Estimates from a network trained on simulations for known or invented materials (not first-principles results)

ML-r2SCAN meta-GGA run on Y2MgO4 (space group Pnma) finished: bulk modulus B0 = 116 GPa
ML-r2SCAN meta-GGA run on trigonal Ba₃Ca₂Be₁₀N₁₀ (space group P-3m1) finished: hole effective mass = 1.21 m0
ML-r²SCAN with HSE06 band edges run on triclinic C₅H₆N₄ (space group P-1), P incorporated on the N sublattice (remark: further charges may be stable) finished: (+1/0) donor level above the valence band = 0.66 eV
ML-r2SCAN meta-GGA run on Nb7Al8Zn8Fe8As (space group Pmm2) finished: intraband plasma frequency = 1.69 eV
ML-r2SCAN meta-GGA run on a-HfO₂ covered by crystalline VN (remark: a learned potential made the glass) finished: rigid work of separation = 1.80 J m-2
ML-RPBE run on orthorhombic LaCoSe₂ (space group P222), (201) facet finished: DFT (RPBE) adsorption energy for C* = 3.63 eV
ML-r²SCAN+rVV10 with HSE06 band edges run on FeRh (110)/SrCuAs (11-20), coincidence cell 4 (remark: this method failed a lab check) finished: φBn = 0.36 eV
ML-r²SCAN+rVV10 run on a-In–As–Se (6 at.% In, 17 at.% As and 77 at.% Se) (remark: a learned potential made the glass) finished: formation energy per atom = -0.04 eV/atom